# ML estimates for known or invented materials

ZnSiAs2 (I-42d), aluminum-for-zinc substitution | ML-r2SCAN with HSE06 band edges (remark: further charges may be stable) | transition level above valence band (+1/0) 1.74 eV